Task: estimate the ML-r2SCAN result for Cu1 Ge1 Mg4 Pd3 Sb2 Zn1 [R3m].
Answer: estimated bandgap energy 0.00 eV